These calculated values have been blurred a little, so none is exact

According to approximate DFT-HSE06, a K interstitial adjacent to a substitutional S impurity at the O site (K_i–S_O) in low quartz (SiO2) (remark: S_O–K_i(+2) is lower with its parts further apart; S_O–K_i(+1) is lower with its parts further apart) has an E(2+/+) - E_VBM of 0.44 eV.
According to approximate DFT-HSE06, F on O's site next to Zr on Hf's site in HfO2 (Pca21) has an E(+/0) - E_VBM of 4.84 eV.
According to approximate DFT-HSE06, a substitutional Y impurity at the Hf site adjacent to a substitutional C impurity at the O site (YHf–CO) in ordered Hf0.5Zr0.5O2 (Pc, No. 7) (an ordered alloy) has an E(2-/3-) - E_VBM of 3.84 eV.
According to approximate DFT-HSE06, a substitutional N impurity at the O site adjacent to a substitutional Be impurity at the Ga site (NO–BeGa) in beta-Ga2O3 (C2/m, No. 12) (remark: Be_Ga–N_O(+2) has rearranged away from the named sites; the host may rearrange around Be_Ga–N_O(+2); the host may rearrange around Be_Ga–N_O(+3)) has an E(3+/2+) - E_VBM of 1.38 eV.
At the approximate DFT-HSE06 level, a substitutional Y impurity at the Hf site adjacent to a substitutional B impurity at the Si site (YHf–BSi) in hafnon (HfSiO4) shows an E(0/-) - E_VBM of 1.7 eV.
According to approximate DFT-HSE06, O vacancy in rutile SnO2 (P42/mnm) has an E(+/0) - E_VBM of 3.04 eV.
According to approximate DFT-HSE06, N on O's site next to Sn on In's site in bixbyite In2O3 (Ia-3) (remark: the host may rearrange around N_O–Sn_In(+3)) has an E(3+/2+) - E_VBM of 0.55 eV.
At the approximate DFT-HSE06 level, Ge on Si's site next to Si on C's site in 4H-SiC (P63mc) (remark: Ge_Si–Si_C(+1) can rearrange into a lower defect; Ge_Si–Si_C(0) can rearrange into a lower defect) shows an E(+/0) - E_VBM of 0.82 eV.
At the approximate DFT-HSE06 level, a Cr interstitial adjacent to a substitutional In dopant (Cr_i–In_Si) in diamond cubic Si (Fd-3m, No. 227) shows an E(+/0) - E_VBM of 0.69 eV.
According to approximate DFT-HSE06, interstitial H next to interstitial H in rhombohedral LaAlO3 (R-3c) has an E(2+/0) - E_VBM of 3.45 eV.
At the approximate DFT-HSE06 level, a Zr vacancy defect adjacent to a substitutional Ti impurity at the Zr site (VZr–TiZr) in monoclinic ZrO2 (remark: the host may rearrange around Ti_Zr–v_Zr(0); the host may rearrange around Ti_Zr–v_Zr(-2); Ti_Zr–v_Zr can rearrange into a lower defect) shows an E(0/2-) - E_VBM of 1.93 eV.
According to approximate DFT-HSE06, a substitutional Sn dopant adjacent to a substitutional Si dopant (SnC–SiC) in C (Fd-3m, No. 227) has an E(+/0) - E_VBM of 1.36 eV.
At the approximate DFT-HSE06 level, a substitutional Y impurity at the Al site adjacent to a substitutional La impurity at the Al site (YAl–LaAl) in alpha-Al2O3 shows an E(0/-) - E_VBM of 7.62 eV.
At the approximate DFT-HSE06 level, a substitutional Si impurity at the La site adjacent to a substitutional F impurity at the O site (SiLa–FO) in hexagonal La2O3 shows an E(2+/0) - E_VBM of 4.92 eV.
At the approximate DFT-HSE06 level, a F vacancy defect adjacent to a substitutional La impurity at the Ca site (VF–LaCa) in cubic CaF2 shows an E(+/0) - E_VBM of 7.22 eV.
According to approximate DFT-HSE06, a substitutional P impurity at the Si site adjacent to a substitutional P impurity at the Si site (PSi–PSi) in zircon-type ZrSiO4 (remark: some electrons of P_Si–P_Si(-4) may be the host's own; P_Si–P_Si(-4) may not be converged) has an E(2-/4-) - E_VBM of 6.34 eV.
At the approximate DFT-HSE06 level, an O vacancy defect adjacent to antisite N on the O sublattice (VO–NO) in sinoite (Si2N2O) shows an E(+/0) - E_VBM of 1.43 eV.
At the approximate DFT-HSE06 level, N on O's site in cubic Sc2O3 (Ia-3) shows an E(0/-) - E_VBM of 2.6 eV.
According to approximate DFT-HSE06, a substitutional O impurity at the N site adjacent to a substitutional C impurity at the N site (ON–CN) in zinc-blende BN has an E(+/0) - E_VBM of 0.32 eV.
At the approximate DFT-HSE06 level, a substitutional Y impurity at the Ge site adjacent to a substitutional N impurity at the O site (YGe–NO) in α-quartz GeO2 (P3121, No. 152) (remark: N_O–Y_Ge can rearrange into a lower defect; the host may rearrange around N_O–Y_Ge(+1); the host may rearrange around N_O–Y_Ge(+2)) shows an E(2+/+) - E_VBM of 2.03 eV.
According to approximate DFT-HSE06, a substitutional Si impurity at the Sb site adjacent to antisite Ga on the Sb sublattice (SiSb–GaSb) in GaSb-I has an E(2-/3-) - E_VBM of 0.17 eV.
According to approximate DFT-HSE06, B on Ga's site next to Li on Ga's site in wurtzite GaN (P63mc) (remark: the host may rearrange around B_Ga–Li_Ga(+2); the host may rearrange around B_Ga–Li_Ga(+1)) has an E(2+/+) - E_VBM of 0.49 eV.
According to approximate DFT-HSE06, a substitutional Zn impurity at the Ga site adjacent to antisite As on the Ga sublattice (ZnGa–AsGa) in cubic GaAs has an E(+/0) - E_VBM of 0.38 eV.
At the approximate DFT-HSE06 level, an In vacancy defect adjacent to a substitutional Hf impurity at the In site (VIn–HfIn) in InGaZnO4 (P2/m, No. 10) (an ordered alloy) (remark: Hf_In–v_In can rearrange into a lower defect) shows an E(-/2-) - E_VBM of 0.72 eV.
At the approximate DFT-HSE06 level, a H interstitial adjacent to a Mg vacancy defect (H_i–v_Mg) in B1 MgO shows an E(+/0) - E_VBM of 0.1 eV.
At the approximate DFT-HSE06 level, a substitutional Li impurity at the Al site adjacent to a substitutional B impurity at the Al site (LiAl–BAl) in w-AlN (remark: the host may rearrange around B_Al–Li_Al(+2); the host may rearrange around B_Al–Li_Al(+1)) shows an E(2+/+) - E_VBM of 0.52 eV.
According to approximate DFT-HSE06, a substitutional Li impurity at the Be site adjacent to a substitutional B impurity at the Be site (LiBe–BBe) in wurtzite BeO (remark: some electrons of B_Be–Li_Be(-4) may be the host's own; B_Be–Li_Be(-4) may not be converged; B_Be–Li_Be(-6) can rearrange into a lower defect; some electrons of B_Be–Li_Be(-6) may be the host's own; B_Be–Li_Be(-6) may not be converged) has an E(4-/6-) - E_VBM of 8.9 eV.
At the approximate DFT-HSE06 level, an O interstitial adjacent to a substitutional Mg impurity at the Si site (O_i–Mg_Si) in beta-Si3N4 (P63/m, No. 176) (remark: Mg_Si–O_i(0) can rearrange into a lower defect; Mg_Si–O_i can rearrange into a lower defect) shows an E(0/-) - E_VBM of 1.54 eV.
According to approximate DFT-HSE06, P on In's site next to S on P's site in zinc-blende InP (F-43m) (remark: at or just beyond a band edge in HSE06) has an E(2+/+) - E_VBM of -0.08 eV.
At the approximate DFT-HSE06 level, a tungsten divacancy (VW–VW) in 2H-WSe2 (remark: the host may rearrange around v_W–v_W(-1)) shows an E(-/2-) - E_VBM of 1.26 eV.
According to approximate DFT-HSE06, a H interstitial adjacent to an O vacancy defect (H_i–v_O) in bixbyite Y2O3 has an E(-/2-) - E_VBM of 5.53 eV.
According to approximate DFT-HSE06, O on S's site next to a vacancy of Mo in 2H-MoS2 (P63/mmc) (remark: O_S–v_Mo(-3) may not be converged; at or just beyond a band edge in HSE06) has an E(2-/3-) - E_VBM of 1.36 eV.